Machine-learning estimates for real and hypothetical materials (not first-principles results).

Calculations on the (001) surface of La5GeSi2 in I4/mcm with ML-DFT (r2SCAN) yield a work function of 3.24 eV.